- niobium(V) oxide (I-4m2, tetragonal): ML-r²SCAN (remark: without LO-TO splitting) highest Γ-point phonon frequency 886 1/cm